Machine-learning estimates, not calculations

Task: estimate the ML-estimated r2SCAN+rVV10 result for P4/mmm CoPt(001) deposited on P-421c Pd4Se(001).
Answer: work of separation 3.8 J/m²

Q: What does ML-estimated r2SCAN+rVV10 give for Mo-terminated MoB2(0001) (rhombohedral MoB2 structure) covered by Ir(111) (remark: this method has passed no lab check, and failed one on pairs that react)?
A: The work of separation is 5.5 J/m².